# Predictions of a model fitted to DFT for possibly hypothetical materials (not first-principles results)

[ML-r2SCAN+U] MnBTeO6 [C2/c, #15]: bulk modulus = 142 GPa
[ML-DFT (r2SCAN)] Na2P3 [Fmmm, #69], (012) surface: ionization energy = 3.6 eV
[ML-DFT (r2SCAN)] amorphous SiO2/HfO2 with a mixed-oxide dipole layer (75% Ho, 25% Ti) (remark: a learned potential made the glass; this method failed a lab check; the HfO2 is largely crystalline): threshold shift = -0.25 V
[ML-DFT (r2SCAN)] AuInV2O8 [P-1, #2]: formation energy = -1.9 eV/atom
[ML-hybrid DFT (HSE06)] ordered HgGeAs0.5P1.5 [C2, #5], substitutional lanthanum impurity at the mercury site (remark: further charges may be stable): transition level above valence band (+1/0) = 0.5 eV
[ML-hybrid DFT (HSE06)] GeAsO [C2/m, #12], (100) surface, from the bulk band edges: ionization energy = 5.2 eV
[ML-r2SCAN+U] Ba2TiV2SbHO11 [P-1, #2]: formation energy = -2.7 eV/atom
[ML-r2SCAN+rVV10] C6H6ScNO8S [P-1, #2]: bulk modulus = 31 GPa